# Neural-network predictions for materials that may not exist (not first-principles results)

a-Al2O3 covered by crystalline Hf3ScN4; ML-DFT (r2SCAN) (remark: a learned potential made the glass; this method failed a lab check); effective work function: 4.91 eV
Hf3ScGe5W (P2_13); ML-r2SCAN, quasi-harmonic to first order; mean linear thermal expansion at 300 K by r2SCAN: 9.7 10⁻⁶/K
In0.6875Ga0.3125As/Al0.25Ga0.75As0.625Sb0.375 on InP(001); ML-HSE06 with spin–orbit coupling (remark: this method failed a lab check); hole barrier from the first layer into the second: -0.19 eV
La8Gd7ErCl42F6 (P-1); ML-r2SCAN+rVV10; mean electron effective mass: 48 m_e
SrCuSeF (P4/nmm), interstitial H; ML-r2SCAN with HSE06 band edges (remark: further charges may be stable); transition level above valence band (0/-1): 1.26 eV
AlSiTe3 (R-3), substitutional In impurity at the Al site; ML-r2SCAN+rVV10 with HSE06 band edges (remark: further charges may be stable); transition level above valence band (0/-1): 1.57 eV
SrAuZn2Al (Imm2); ML-DFT (r2SCAN); predicted band gap: 0.00 eV
Ra2ScNpO6 (P-1); ML-DFT (r2SCAN); mean lattice thermal conductivity with one isotope of each element at 300 K by the Boltzmann equation in r2SCAN: 2.88 W/(m K)
Ba3YFe2Sb6Rh20 (Pmmm); ML-DFT (r2SCAN); plasma frequency: 2.42 eV
TbTiAs4 (Pbam), neutral Tb vacancy, Tb-rich; ML-DFT (r2SCAN); formation energy: 5.06 eV
a-As36Sb31S24Se9; ML-r2SCAN+D3 (remark: a learned potential made the glass); formation energy: -0.02 eV/atom
AlN(10-10)–TaAl3 interface; ML-r2SCAN with HSE06 band edges (remark: this method failed a lab check); electron barrier: 2.46 eV
amorphous 73SnO2-27GeO2 (mol%); ML-DFT (r2SCAN) (remark: a learned potential made the glass); static dielectric constant: 13.2
Sc2RuRh3Si4 (P-4m2), neutral vacancy on the Rh sublattice, rhodium-rich environment; ML-DFT (r2SCAN); formation energy: 2.52 eV
Cu2ZnSnS4(001)/ZrOS(100) interface; ML-r2SCAN+rVV10 with HSE06 band edges; valence offset (film less substrate): 1.03 eV
CdZnTe2(001)–ScAl3 interface; ML-r2SCAN with HSE06 band edges (remark: this method failed a lab check); electron barrier: 0.52 eV
Li4Mg3Si2Te5 (Amm2), neutral vacancy on the Te sublattice, tellurium-rich environment; ML-r2SCAN+rVV10; formation energy: 3.10 eV
a-As34Si8S58; ML-r2SCAN+D3 (remark: a learned potential made the glass); formation energy: -0.20 eV/atom
Bi4Ca3O9 (Cm); ML-r2SCAN0; static dielectric constant: 23.3
Sr8Sc4Ga4O19 (Cm), (010) facet, from the bulk band edges; ML-hybrid DFT (HSE06); ionization energy: 4.21 eV
GdInO3 (Pnma); ML-DFT (r2SCAN); formation energy: -2.76 eV/atom
NbMnPt6 (P4/mmm); ML-DFT (r2SCAN); plasma frequency: 3.21 eV
amorphous SiO2/HfO2 with an oxide layer of 50% Ho and 50% Th; ML-DFT (r2SCAN) (remark: a learned potential made the glass; this method failed a lab check; the HfO2 is largely crystalline); threshold shift: -0.347 V
In2PBr2 (P-3m1); ML-r2SCAN+D4; shear modulus: 11.2 GPa
interface of InAlAs (In content 62.5%) with ZnTe grown on ZnTe(001); ML-HSE06 with spin–orbit coupling (remark: this method failed a lab check); hole barrier from the first layer into the second: -0.01 eV
CaMo2O7 (P212121); ML-DFT (r2SCAN); formation energy: -2.41 eV/atom
AlGaN2(000-1)–NbZn3 interface; ML-DFT (r2SCAN); interface energy: 1.34 J/m²
H-terminated diamond(100)–Ni2In3 interface; ML-DFT (r2SCAN); interface energy: 1.09 J/m²
Cd2GaAsS2 (C2/m); ML-r2SCAN+rVV10; mean electron effective mass: 0.130 m_e
SrCd2O3 (Cc), (11-2) surface, from the bulk band edges; ML-DFT (r2SCAN); ionization energy: 4.72 eV
6H-SiC(0001)–Sc3Si5 interface; ML-r2SCAN with HSE06 band edges (remark: this method failed a lab check); electron barrier: 0.92 eV
Sr2Th (P6/mmm), (10-11) facet; ML-r2SCAN+rVV10; surface energy: 0.60 J/m2